## S3V2O8 (R-3m, No. 166)
ML-DFT (r2SCAN) results
remark: without LO-TO splitting
highest-frequency Γ mode without LO–TO splitting: 1092 cm^-1

## Ca3SbP (Pm-3m, No. 221)
ML-r²SCAN+rVV10 results
remark: without LO-TO splitting
highest-frequency Γ mode without LO–TO splitting: 297 cm^-1

## ScCo2Al3 (I4/mmm, No. 139)
ML-DFT (r2SCAN) results
remark: without LO-TO splitting
highest-frequency Γ mode without LO–TO splitting: 414 cm^-1

## Sr4Zn2Ta2O11 (Cm)
ML-DFT (r2SCAN) results
remark: without LO-TO splitting
highest-frequency Γ mode without LO–TO splitting: 827 cm^-1

## Sn3Ge5O12 (R-3)
ML-DFT (r2SCAN) results
remark: without LO-TO splitting
highest-frequency Γ mode without LO–TO splitting: 825 cm^-1

## LaMg3P3 (P63/mmc)
ML-r²SCANh results
remark: without LO-TO splitting
highest-frequency Γ mode without LO–TO splitting: 397 cm^-1

## Ba2AlNbO6 (Fm-3m)
ML-DFT (r2SCAN) results
remark: without LO-TO splitting
highest-frequency Γ mode without LO–TO splitting: 766 cm^-1

## TiCr4Ag3O15 (P1, No. 1)
ML-r²SCAN+U results
remark: without LO-TO splitting
highest-frequency Γ mode without LO–TO splitting: 965 cm^-1

## CaCrAs (P4/nmm, No. 129)
ML-r²SCAN+rVV10 results
remark: without LO-TO splitting
highest-frequency Γ mode without LO–TO splitting: 258 cm^-1

## Sr2BiVO6 (Cmc21, No. 36)
ML-DFT (r2SCAN) results
remark: without LO-TO splitting
highest-frequency Γ mode without LO–TO splitting: 868 cm^-1

## Ba2AuAs (Fm-3m, No. 225)
ML-DFT (r2SCAN) results
remark: without LO-TO splitting
highest-frequency Γ mode without LO–TO splitting: 110 cm^-1

## ordered In0.25Ga0.25Al0.5N (Pmn21, No. 31)
ML-r²SCAN+rVV10 results
remark: without LO-TO splitting
highest-frequency Γ mode without LO–TO splitting: 738 cm^-1